Estimated by a model fitted to DFT

According to ML-estimated r²SCAN+rVV10, Pd(001) on top of TaC(110) (rock salt structure) (remark: this method has passed no lab check, and failed one on pairs that react) has a work of separation of 4.37 J/m².